Crystal, Theory, Remark, CBO (insulator − the semiconductor) [eV]
a-La0.6Be0.4O1.3 on 1L MoS2, ML-r2SCAN with hybrid band edges, a learned potential made the glass; this method failed a lab check, 3.81
amorphous Al0.7Nd0.3O1.5 on Ge, ML-r2SCAN with hybrid band edges, a learned potential made the glass; this method failed a lab check; 4f levels left out, 2.87
a-Ta0.8Ti0.2O2.4 on GaN, ML-r2SCAN with hybrid band edges, a learned potential made the glass; this method failed a lab check, 1.10
a-Nb0.9Ti0.1O2.45 on 4H-SiC, ML-r2SCAN with hybrid band edges, a learned potential made the glass; this method failed a lab check, -0.20
amorphous Y0.5Zr0.5O1.5N0.17 on 4H-SiC, ML-r2SCAN with hybrid band edges, a learned potential made the glass; this method failed a lab check, 0.10
a-La0.6Hf0.4O1.7 on Ge, ML-r2SCAN with hybrid band edges, a learned potential made the glass; this method failed a lab check, 2.85
a-Zn0.7Zr0.3O1.3 on GaN, ML-r2SCAN with hybrid band edges, a learned potential made the glass; this method failed a lab check, 0.32
a-Zr0.6Tb0.4O1.8 on InSb, ML-r2SCAN with hybrid band edges, a learned potential made the glass; this method failed a lab check; 4f levels left out, 2.94